These calculated values have been blurred a little, so none is exact.

For the valence band offset (PtO2 relative to YBO3) for the platinum dioxide (010) (Pnnm)/yttrium borate (100) (Cmcm) heterojunction, the approximate r²SCAN+rVV10 with HSE06 band edges value is about 0.74 eV.
Note on the zinc germanium phosphide (110) (I-42d)/NaTmS2(10-14) (R-3m) heterojunction (remark: 4f levels left out): valence band offset (ZnGeP2 relative to NaTmS2) with approximate r²SCAN+rVV10 with HSE06 band edges is about 1.06 eV.
The approximate r²SCAN+rVV10 with HSE06 band edges result for the valence band offset (Ba2ZrO4 relative to SnO2) of the Ba2ZrO4(001) (I4/mmm)/tin dioxide (110) (P4_2/mnm) heterojunction is 1.86 eV.
The approximate r²SCAN+rVV10 with HSE06 band edges value of the valence band offset (Sb2Se3 relative to Ba2ZrO4) for the antimony selenide (101) (Pnma)/Ba2ZrO4(001) (I4/mmm) heterojunction is -0.13 eV.
The approximate r²SCAN+rVV10 with HSE06 band edges value of the valence band offset (BiVO4 relative to MgGeN2) for the bismuth vanadate (010) (Pbcn)/magnesium germanium nitride (010) (Pna2_1) heterojunction is about -0.41 eV.
The predicted valence band offset (GaP relative to BAs) for the gallium phosphide (110) (F-43m)/boron arsenide (110) (F-43m) heterojunction, using approximate r²SCAN+rVV10 with HSE06 band edges, is -0.79 eV.
The valence band offset (SnO2 relative to TeO2) that approximate r²SCAN+rVV10 with HSE06 band edges assigns to P42/mnm SnO2(110) on P41212 TeO2(101) is about -1.59 eV.
For the valence band offset (Ga4GeO8 relative to AlInAs2) of the Ga4GeO8(001) (C2/m)/AlInAs2(100) (P-4m2) [zincblende (110)] heterojunction, approximate r²SCAN+rVV10 with HSE06 band edges yields -2.87 eV.
For reference, the approximate r²SCAN+rVV10 with HSE06 band edges valence band offset (Al2O3 relative to PbS) for R-3c Al2O3(0001) on Fm-3m PbS(111) is about -4.9 eV.
The predicted valence band offset (Ca4As2O relative to BaHCl) for the Ca4As2O(001) (I4/mmm)/barium hydride chloride (001) (P4/nmm) heterojunction, using approximate r²SCAN+rVV10 with HSE06 band edges, is about 1.98 eV.
In approximate r²SCAN+rVV10 with HSE06 band edges, the valence band offset (LaCrO3 relative to ScF3) associated with the lanthanum chromite (100) (Pnma)/scandium fluoride (110) (Pm-3m) heterojunction is 4.2 eV.
For the valence band offset (CaS relative to GeO2) of the calcium sulfide (100) (Fm-3m)/germanium dioxide (100) (P4_2/mnm) heterojunction, approximate r²SCAN+rVV10 with HSE06 band edges yields about 3.66 eV.
Question: For I41/a SrWO4(001) on I4/mmm K2HgO2(001), what is the valence band offset (SrWO4 relative to K2HgO2) in approximate r²SCAN+rVV10 with HSE06 band edges? Answer: about -1.9 eV.
Result for the aluminum niobate (110) (C2/m)/lead selenide (110) (Fm-3m) heterojunction, approximate r²SCAN+rVV10 with HSE06 band edges level, valence band offset (AlNbO4 relative to PbSe): -3.73 eV.
Applied to the titanium dioxide (112) (I4_1/amd)/lanthanum stannate (100) (Fd-3m) heterojunction, approximate r²SCAN+rVV10 with HSE06 band edges gives the valence band offset (TiO2 relative to La2Sn2O7) as about 0.94 eV.
Using approximate r²SCAN+rVV10 with HSE06 band edges, we find that the valence band offset (RbI relative to BN) for the rubidium iodide (100) (Fm-3m)/boron nitride (100) (F-43m) heterojunction is -1.14 eV.
Q: What is the approximate r²SCAN+rVV10 with HSE06 band edges valence band offset (CuAlS2 relative to YF3) for the copper aluminum disulfide (110) (I-42d)/yttrium fluoride (010) (Pnma) heterojunction? A: 5.13 eV.
Within the approximate r²SCAN+rVV10 with HSE06 band edges approximation, the valence band offset (IrF3 relative to MgF2) for R-3c IrF3(11-20) on P42/mnm MgF2(101) takes the value 3.45 eV.
